According to ML-r²SCAN, a neutral sodium-site vacancy in triclinic Ag2Cu3Na10C2N3 (P-1) (Na-rich) has a defect formation enthalpy ΔHf of 0.9 eV.
At the ML-r²SCAN level, monoclinic AlCaSrAsO6(001) (Cm) (from the bulk band edges) shows an ionization potential of 4.7 eV.
At the ML-HSE06 level, a substitutional lanthanum impurity at the barium site in monoclinic barium scandium oxide BaSc2O4 (P2_1/m) (remark: further charges may be stable) shows an E(+/0) - E_VBM of 4.7 eV.
At the ML-r²SCAN level, Ga3Ta deposited on a-ZrO2 (remark: a learned potential made the glass) shows an ideal work of separation with unrelaxed surfaces of 0.9 J m⁻².
According to ML-r2SCAN+rVV10 with HSE06 band edges, quartz-type aluminum arsenate (01-12) with a NaCl-type neodymium nitride (100) overlayer (remark: 4f levels left out) has a valence-band offset (NdN minus AlAsO4) of 3.8 eV.
According to ML-r2SCAN+rVV10, cubic intermetallic Rb2Pt (Pn-3m) has a shear modulus of elasticity of 6 GPa.
At the ML-HSE06 level, Na2BaSiTe4 (I-42m) shows a high-frequency dielectric constant of 5.9.
At the ML-r2SCAN+D3 level, glassy Sn15S85 (at.%) (remark: a learned potential made the glass) shows an E_form of -0.1 eV per atom.